Ca5Mg in #123
functional: ML-DFT-r2SCAN
largest intraband plasma frequency: 4.31 eV

WIr5Al4 in #123
functional: ML-DFT-r2SCAN
largest intraband plasma frequency: 5.30 eV

Cr3Ir4Ge in #139
functional: ML-DFT-r2SCAN
largest intraband plasma frequency: 3.80 eV

La2ScHg in #123
functional: ML-DFT-r2SCAN
largest intraband plasma frequency: 3.54 eV

Pt2RhSc in #123
functional: ML-DFT-r2SCAN
largest intraband plasma frequency: 5.89 eV

Mg3ZrIn4 in #139
functional: ML-DFT-r2SCAN
largest intraband plasma frequency: 5.09 eV

Np6Sb16Te8Pd2S3 in #8
functional: ML-r²SCAN+rVV10
largest intraband plasma frequency: 2.24 eV

ScHfZn4 in #65
functional: ML-DFT-r2SCAN
largest intraband plasma frequency: 4.72 eV

NbSPtAl in #119
functional: ML-DFT-r2SCAN
largest intraband plasma frequency: 3.40 eV

Hf8V8Cu7SnPt16 in P1
functional: ML-DFT-r2SCAN
largest intraband plasma frequency: 2.03 eV

Zr7Nb2Sn3Ge4 in #62
functional: ML-DFT-r2SCAN
largest intraband plasma frequency: 2.26 eV

Ba8Nb3AlN4 in P2/c
functional: ML-r²SCAN+rVV10
largest intraband plasma frequency: 1.79 eV